# Surrogate-model predictions for known or invented materials

ML-r2SCAN+rVV10 gives cubic Cu3Se4Ta (P-43m) a vibrational free energy at 1000 K of -425 meV atom⁻¹.

ML-r2SCAN+rVV10 predicts that rhombohedral GaI4Na (R-3) has a vibrational free energy at 1000 K of -573 meV atom⁻¹.

ML-DFT (r2SCAN) gives monoclinic AuLa6Te5 (C2/m) a vibrational free energy at 1000 K of -533 meV atom⁻¹.

ML-r2SCAN+rVV10 predicts that orthorhombic Ba10Hf2Sb5Zr3 (Pca2_1) has a vibrational free energy at 1000 K of -558 meV atom⁻¹.

ML-DFT (r2SCAN) predicts that monoclinic CaClH2O6RbSe2 (P2/c) has a vibrational free energy at 1000 K of -223 meV atom⁻¹.

ML-DFT (r2SCAN) gives Yb2Cu(SO4)2(TeO3)2 (P-1) a vibrational free energy at 1000 K of -210 meV atom⁻¹.

ML-DFT (r2SCAN) predicts that Ag2ZnMnS4 (C2/m) has a vibrational free energy at 1000 K of -407 meV atom⁻¹.

ML-DFT (r2SCAN) gives ZnLuO2 (C2) a vibrational free energy at 1000 K of -297 meV atom⁻¹.